Machine-learning estimates, not calculations

Within ML-estimated r2SCAN+rVV10, Hf(0001) in contact with LaPO4(001) (monazite structure) (remark: this method failed a lab check: a work of adhesion's change between two substrates) is found to have an interface separation energy of 1.4 J/m2.
Within ML-estimated r2SCAN+rVV10, C2/c Cu6Sn5(001) on P-3m1 Sb2Te(0001) is found to have a work of separation per unit area of 0.8 J/m2.